## MnHfTi3N4 [P4/nmm], (112) surface
ML-RPBE results
oxygen adsorption energy calculated with the RPBE functional: -1.6 eV

## barium iridate [No. 63], O vacancy hopping, path: the easiest
ML-r²SCAN on a learned potential's paths results
migration energy ΔE_m: 2.1 eV

## AlAsO₄(10-12) [P3₁21] covered by W(100) [Im-3m], coincidence cell 2
ML-r²SCAN+rVV10 with HSE06 band edges results
remark: this method failed a lab check
Schottky barrier to the conduction band: 1.1 eV

## Li8NSe3As3 [R-3m]
ML-r2SCAN results
predicted band gap: 0.0 eV

## K dissolved in Pd at 750 K
ML-r2SCAN results
segregation free energy at grain boundaries (ΔF_seg): -0.9 eV

## Au2SiSe3 [Cc], F on Se's site
ML-HSE06 results
remark: further charges may be stable
donor level (0/1+) above E_v: 1.2 eV

## BiCd₂SbO₆ [No. 146]
ML-r²SCANh results
predicted band gap: 3.1 eV

## Pm-3m NdZn(100) on R-3c Ga2O3(0001)
ML-r²SCAN+rVV10 results
remark: this method failed a lab check
interface separation energy: 2.9 J m-2

## amorphous Al52La48 oxynitride with 28% N
ML-r²SCAN+rVV10 results
remark: a learned potential made the glass
Young's modulus: 101 GPa

## Ba2Sb3 [P21/c]
ML-r²SCAN+rVV10 results
m_h*: 0.8 m0

## potassium strontium vanadate [No. 14]
ML-HSE06 results
predicted band gap: 5.6 eV

## Ir₃Te₂ [No. 155], (0001) face
ML-r2SCAN results
surface energy per unit area: 0.5 J m-2

## In₄AlP₅ [No. 147], interstitial P
ML-r²SCAN with HSE06 band edges results
remark: further charges may be stable
acceptor level (1-/0) above E_v: 1.2 eV

## HfZr₂O₆ [No. 141], C atom occupying an O lattice site
ML-HSE06 results
remark: further charges may be stable
donor level (0/1+) above E_v: 3.1 eV

## Y₃SbO₇ [No. 14], Co atom occupying a Sb lattice site
ML-r²SCAN with HSE06 band edges results
remark: further charges may be stable
acceptor level (1-/0) above E_v: 1.3 eV

## Pb3BeSe2O2 [I4/mmm]
ML-r2SCAN results
predicted band gap: 0.8 eV